Predictions of a model fitted to DFT for real and hypothetical materials (not calculations)

When the (001) surface of LaMgGaTe4 [I222] is calculated with ML-DFT-r2SCAN, the ionization potential is 5.45 eV. When the (100) face of Ge₂ClF₃ [P2₁3] is calculated with ML-r2SCAN+rVV10, the ionization potential is 6.94 eV. We ran ML-DFT-r2SCAN on the (105) surface of La2Mn2O3Te2 [I4/mmm] and found that its ionization potential is 3.65 eV. We ran ML-DFT-r2SCAN on the (110) face of PtTi₂O₆ (platinum titanium oxide) [P4₂/mnm] and found that its ionization potential is 7.08 eV. When the (102) face of LaYGa₂O₆ (lanthanum yttrium gallium oxide) [P4/mmm] is calculated with ML-DFT-r2SCAN, the ionization potential is 6.35 eV. We ran ML-r2SCAN+rVV10 on the (211) face of pyrochlore Cd₂Ta₂O₇ and found that its ionization potential is 6.03 eV. We ran ML-DFT-r2SCAN on the (110) face of CaMn₂AgSn₄O₁₂ [C2/c] and found that its ionization potential is 4.84 eV. We ran ML-DFT-r2SCAN on the (111) face of C₄H₃BrN₂ [P2₁/c] and found that its ionization potential is 6.21 eV. We ran ML-DFT-r2SCAN on the (100) surface of SnCa2S4 [I-42d] and found that its ionization potential is 5.83 eV. We ran ML-r2SCAN+rVV10 on the (111) face of Fr₂KLuI₆ (francium potassium lutetium iodide) [Fm-3m] and found that its ionization potential is 5.20 eV. When the (110) face of Y₃BiTe₆ (yttrium bismuth telluride) [Cmc2₁] is calculated with ML-DFT-r2SCAN, the ionization potential is 5.22 eV. We ran ML-DFT-r2SCAN on the (111) face of K₈Nb₂O₉ (potassium niobium oxide) [P-1] and found that its ionization potential is 3.24 eV. When the (001) surface of Zn2Bi2Se6 [C2/m] is calculated with ML-r2SCAN+rVV10, the ionization potential is 5.40 eV. We ran ML-r2SCAN+rVV10 on the (010) face of Ba₃SrS₄ (barium strontium sulfide) [Pmmn] and found that its ionization potential is 4.39 eV. We ran ML-r2SCAN+rVV10 on the (010) surface of Cu3BeO4 [Pmn21] and found that its ionization potential is 5.66 eV. When the (20-25) face of KNaTa₂O₆ (potassium sodium tantalum oxide) [R3] is calculated with ML-DFT-r2SCAN, the ionization potential is 5.70 eV. We ran ML-r2SCAN+rVV10 on the (021) face of Ra₂ZnP₂ (radium zinc phosphide) [Ibam] and found that its ionization potential is 2.71 eV. We ran ML-r2SCAN+rVV10 on the (010) face of Rb₂Ce₂MgSe₆ (rubidium cerium magnesium selenide) [C2/m] and found that its ionization potential is 4.82 eV. When the (010) face of YTaO₄ (yttrium tantalum oxide) [P2/c] is calculated with ML-DFT-r2SCAN, the ionization potential is 7.93 eV. We ran ML-r2SCAN+U on the (100) face of NaLi₅O₃ (sodium lithium oxide) [P4/nmm] and found that its ionization potential is 3.68 eV. We ran ML-r2SCAN+rVV10 on the (100) face of Ba₄CaO₅ (barium calcium oxide) [I4/m] and found that its ionization potential is 3.15 eV. When the (001) surface of Li4OBr2 [I4/mmm] is calculated with ML-r2SCAN+D4, the ionization potential is 6.34 eV. We ran ML-r2SCAN+rVV10 on the (10-12) face of KIrSe₂ (potassium iridium selenide) [P-3m1] and found that its ionization potential is 3.72 eV. We ran ML-r2SCAN+U on the (110) surface of Li2SrF4 [P4122] and found that its ionization potential is 7.74 eV.